Q: What does ML-r2SCAN meta-GGA give for the tin–selenium anti-site defect pair in hexagonal SnVSe2 (space group #187) (charge: 0)?
A: The energy required to interchange two atoms on nearby lattice sites is 2.8 eV.